Estimates for ideal, clean interfaces

Task: estimate the estimated r2SCAN+rVV10 result for a film of Zr5Al3C(10-10) on Ni2Si(101).
Answer: work of separation W_sep 3.8 J m-2